Estimates, from a fitted model

Columns: ML-estimated bandgap [electron volts]; ML-estimated fusion temperature [kelvin]; ML-estimated thermal conductivity κ [W/(m K)]; ML-estimated shear modulus [GPa]
TlCs₂I₃ | 3.7 750 0.36 5.6
MoNbKO₆ | 3.3 1300 1.9 29.3
Gd₃.₉Tm₀.₁Au₂O₉ | 2.5 2000 2.4 59
GaBa₂O₄ | 3.9 1800 2.2 36.9
Ga₆Sn₀.₈Te₉.₂Pb | 1.1 940 0.9 15.4
Al₀.₁₃₅Ga₀.₃₅₄Pd₀.₀₁₀₉In₀.₅P | 2.0 1300 7.5 40.3
Ag₃Tm₂CsSe₅ | 1.8 1300 0.57 22.0
K₂Si₃GeO₉ | 6.6 1400 2.5 49.2
InO₂ | 3.1 1800 13 65
Na₀.₂Li₀.₈BiF₆ | 4.6 630 1.8 13.8
SiTlS₂ | 2.6 900 1.5 10.1
In₂CaSe₄ | 2.2 1200 1.2 17.3
Sc₂K₂Sb₂Se₉ | 1.4 1000 0.9 13.1
Al5AgSe8 | 2.8 1400 1.5 20.7
Mn₁.₉₅Zn₀.₀₅GeSe₄ | 1.7 1200 1.8 20.4
Al₀.₁In₂.₉CuS₅ | 1.4 1300 2.0 24.1
HfS₁.₈₄Te₀.₁₆ [#164] | 1.3 1700 4.0 26.0
Sn₀.₀₆Ge₀.₉₄O₂ | 4.5 1400 20 70
Au₅Al₂F₂₁ | 3.2 550 1.7 15.7
RbTi₁.₃W₀.₇O₆ | 3.1 1500 1.5 47.6
Sn₂SbS₁.₅₉Se₀.₄₁I₃ | 1.6 680 0.47 10.2
CoCsI₃ | 2.2 790 0.59 6.1
In₀.₉Sb₀.₁TeI | 1.7 820 0.59 8.7
SmSb₂Cl₀.₉I₀.₁O₄ | 2.3 1300 1.8 36.5
FeGa2.9Al0.1 | 0.41 1000 3.4 70
Zn₀.₄₅Co₀.₅₅O | 2.7 1800 6.6 61
Zn₃As₁.₄₈P₀.₅₂ | 1.0 1300 2.4 32.1
Ag0.75Cs0.25S3 | 2.3 670 0.59 9.6
Cd₀.₄₂Hg₀.₅₈Se | 0.67 1100 1.0 15.6
Y₃Rb₃P₄S₁₆ | 3.1 1200 1.1 12.4
CeFe₃.₆₈Cd₀.₃₂P₁₂ | 0.10 1500 12 113
AgGaAl₄S₈ | 3.4 1400 1.4 22.9